Machine-learning estimates, not calculations

formula  symmetry  system  functional  remark  result
wurtzite GaN  P63mc  Sc on Ga's site next to interstitial Fe  ML-predicted HSE06  -  binding energy (positive if they attract) (Fermi level at mid-gap) 0.24 eV
SiC  F-43m  vanadium migration by the vacancy mechanism, 3C, on C's site, paired with a vacancy of C, charge -1  ML-r²SCAN  -  migration barrier 4.66 eV
monoclinic HfZrO4  Pc  complex formed by chromium at an interstitial site and hafnium-site beryllium, chemically ordered alloy  estimated HSE06  -  binding energy (positive if they attract) (Be_Hf(0) + Cr_i(+4) → Be_Hf–Cr_i(+4)) 3.48 eV
rhombohedral LaAlO3  R-3c  As on Al's site next to Mo on Al's site  ML-estimated HSE06  shallow levels aren't counted  transition level below conduction band (+1/0) 1.33 eV
quartz (SiO2)  P3_221  complex formed by oxygen-site sulfur and silicon-site iron  ML-predicted HSE06  shallow levels aren't counted  transition level above valence band (+2/+1) 0.92 eV
rhombohedral YOF  R-3m  lanthanum hopping between interstitial positions, +3 charge state  ML-HSE06  -  migration barrier 2.45 eV
corundum Al2O3  R-3c  nickel hopping between interstitial positions, +1 charge state  ML-estimated r²SCAN  -  migration barrier 2.16 eV
AlN  P63mc  Mo migration by the interstitial mechanism, wurtzite, charge +1  ML-predicted r²SCAN  -  migration barrier 2.03 eV
zinc-blende GaAs  -  complex formed by gallium-site scandium and gallium-site indium  surrogate HSE06  -  binding energy (positive if they attract) (In_Ga(0) + Sc_Ga(0) → In_Ga–Sc_Ga(0)) -0.01 eV
diamond cubic Si  Fd-3m  As on Si's site next to interstitial Na  ML-predicted HSE06  shallow levels aren't counted  transition level above valence band (+2/0) 0.87 eV
bulk 2H-WSe2  P6_3/mmc  iron hopping between interstitial positions, neutral  surrogate r²SCAN  -  migration barrier 1.1 eV
rock-salt MgO  Fm-3m  antimony hopping between interstitial positions, +1 charge state  estimated HSE06  -  migration barrier 0.83 eV
zinc-blende SiGe  -  complex formed by silicon-site antimony and germanium-site bismuth, chemically ordered alloy  surrogate HSE06  shallow levels aren't counted  transition level above valence band (+2/+1) 0.79 eV
rutile SnO2  P42/mnm  Al on Sn's site next to Cl on O's site  estimated HSE06  -  binding energy (positive if they attract) (between neutral defects) 3.19 eV
wurtzite ZnO  P6_3mc  complex formed by iron at an interstitial site and oxygen-site sulfur  estimated HSE06  -  binding energy (positive if they attract) (S_O(0) + Fe_i(+1) → S_O–Fe_i(+1)) 0.06 eV
monoclinic HfO2  P21/c  Cu on Hf's site next to Zr on Hf's site  surrogate HSE06  shallow levels aren't counted  transition level above valence band (+1/0) 0.52 eV